Estimated by a model fitted to DFT

baddeleyite-type hafnium oxide, O_{i}–Cu_{i} pair / ML-predicted HSE / E_bind for (Cu_{i}–O_{i})[0] formed from Cu_{i}[2+] + O_{i}[2-] (energy released on pairing) 1.48 eV